Machine-learning estimates for known or invented materials (not simulated directly).

an a-Lu₀.₉Ti₀.₁O₁.₅₅/GaN stack was studied in ML-r2SCAN with hybrid band edges (remark: a learned potential made the glass; this method failed a lab check), where its conduction-band offset ΔEc (Lu₀.₉Ti₀.₁O₁.₅₅ relative to GaN) equals 1.46 eV. an a-Hf₀.₇Y₀.₃O₁.₈₅/ML MoS₂ stack was studied in ML-r2SCAN with hybrid band edges (remark: a learned potential made the glass; this method failed a lab check), where its conduction-band offset ΔEc (Hf₀.₇Y₀.₃O₁.₈₅ relative to MoS₂) equals 2.80 eV. Within ML-r2SCAN with hybrid band edges, an a-La₀.₈P₀.₂O₁.₇/GaN stack (remark: a learned potential made the glass; this method failed a lab check) is found to have a conduction-band offset ΔEc (La₀.₈P₀.₂O₁.₇ relative to GaN) of 2.36 eV. Within ML-r2SCAN with hybrid band edges, amorphous Ti0.8Zr0.2O2 on 4H-SiC (remark: a learned potential made the glass; this method failed a lab check) is found to have a conduction-band offset ΔEc (Ti₀.₈Zr₀.₂O₂ relative to 4H-SiC) of -0.36 eV. Within ML-r2SCAN with hybrid band edges, amorphous Si0.6Nb0.4O2.2 on 4H-SiC (remark: a learned potential made the glass; this method failed a lab check) is found to have a conduction-band offset ΔEc (Si₀.₆Nb₀.₄O₂.₂ relative to 4H-SiC) of 0.69 eV. an a-ScO₀.₉₁N₀.₃₉/ML MoSe₂ stack was studied in ML-r2SCAN with hybrid band edges (remark: a learned potential made the glass; this method failed a lab check), where its conduction-band offset ΔEc (Sc₁O₀.₉₁N₀.₃₉ relative to MoSe₂) equals 2.02 eV. amorphous Ba0.9Y0.1O1.05 on GaN was studied in ML-r2SCAN with hybrid band edges (remark: a learned potential made the glass; this method failed a lab check), where its conduction-band offset ΔEc (Ba₀.₉Y₀.₁O₁.₀₅ relative to GaN) equals 0.79 eV. an a-Tb₀.₆Y₀.₄O₁.₅/ML MoTe₂ stack was studied in ML-r2SCAN with hybrid band edges (remark: a learned potential made the glass; this method failed a lab check; 4f levels left out), where its conduction-band offset ΔEc (Tb₀.₆Y₀.₄O₁.₅ relative to MoTe₂) equals 2.76 eV. an a-Zr₀.₆Al₀.₄S₁.₈/ML MoS₂ stack was studied in ML-r2SCAN with hybrid band edges (remark: a learned potential made the glass; this method failed a lab check), where its conduction-band offset ΔEc (Zr₀.₆Al₀.₄S₁.₈ relative to MoS₂) equals 1.03 eV. an a-Y₀.₈Ta₀.₂O₁.₇/ML MoTe₂ stack was studied in ML-r2SCAN with hybrid band edges (remark: a learned potential made the glass; this method failed a lab check), where its conduction-band offset ΔEc (Y₀.₈Ta₀.₂O₁.₇ relative to MoTe₂) equals 2.59 eV. Within ML-r2SCAN with hybrid band edges, amorphous TaTbO4 on GaN (remark: a learned potential made the glass; this method failed a lab check; 4f levels left out) is found to have a conduction-band offset ΔEc (TaTbO₄ relative to GaN) of 1.61 eV. Within ML-r2SCAN with hybrid band edges, an a-Ba₀.₆Ti₀.₄O₁.₄/GaN stack (remark: a learned potential made the glass; this method failed a lab check) is found to have a conduction-band offset ΔEc (Ba₀.₆Ti₀.₄O₁.₄ relative to GaN) of 1.81 eV.